| crystal | method | free energy of segregation to grain boundaries [eV] |
|---|---|---|
| Pb in Ag at 450 K | ML-DFT (r2SCAN) | -0.33 |